# Estimates from a network trained on simulations for possibly hypothetical materials (not first-principles results)

With ML-HSE06, we obtain for monoclinic As1 Bi1 Cu2 Nb8 O25 (space group C2/m) an electronic contribution to the dielectric constant of 5.52.